Output of a DFT surrogate for real and hypothetical materials

When tetragonal PtInSi2 (P4/nmm) is calculated with ML-DFT (r2SCAN), the plasma frequency is 5.74 eV.
We ran an ML model of a dielectric-dependent hybrid + spin-orbit coupling on La0.5Bi0.5AlO3/CaTiO3, coherently strained to (001)-oriented SrTiO3 (remark: this method failed a lab check) and found that its hole barrier from the first layer into the second is 0.16 eV.
We ran ML-r²SCAN+rVV10 with HSE06 band edges on the VSe2–single-layer TiS3 interface (remark: this method failed a lab check) and found that its electron barrier is 0.55 eV.
When the B–Al exchange defect in hexagonal TaAl3B4 (P63/m) (charge: 0) is calculated with ML-DFT (r2SCAN), the energy to exchange two nearby atoms is 3.32 eV.
When La6Hf4Al6Ag9Ge8 (Immm) is calculated with ML-DFT (r2SCAN), the plasma frequency is 2.16 eV.
We ran ML-DFT (r2SCAN) on La3Ni8Cu (R3m) and found that its plasma frequency is 2.17 eV.
When a Zn vacancy defect in orthorhombic Ba2ZnP2 (Ibam) is calculated with ML-hybrid DFT (HSE06) (remark: further charges may be stable), the transition level above valence band (0/-1) is 0.19 eV.
When the Pt(110)–single-layer Bi2Te3 interface is calculated with ML-r²SCAN+rVV10 with HSE06 band edges (remark: this method failed a lab check), the electron barrier is -0.45 eV.
When Sc4BiS2 (Pnma) is calculated with ML-DFT (r2SCAN), the estimated band gap is 0.00 eV.
We ran ML-r²SCAN+rVV10 on Tl2BaBe2F8 (R-3m) and found that its shear modulus is 15.5 GPa.
We ran ML-DFT (r2SCAN) on orthorhombic CuGaSeS (I212121) (evaluated at temperature T = 300 K) and found that its isotopically pure lattice thermal conductivity is 7.2 W/(m K).
We ran ML-DFT (r2SCAN) on Si3Ni2Ge2Ru5Pt3 (Fdd2) and found that its formation energy is -0.42 eV per atom.
We ran ML-DFT (r2SCAN) on trigonal Ca2Y8Sc10InCu4 (P-3m1) and found that its formation energy is -0.08 eV per atom.
When a N-on-Sc antisite in monoclinic GaSc7N8 (Cm) is calculated with ML-hybrid DFT (HSE06) (remark: further charges may be stable), the transition level above valence band (+1/0) is 0.84 eV.
When orthorhombic Tb2TePo2 (Immm) is calculated with ML-hybrid DFT (HSE06), the formation energy is -1.47 eV per atom.
When rhombohedral Zn2PtSe4 (R-3m) is calculated with ML-DFT (r2SCAN), the formation energy is -0.53 eV per atom.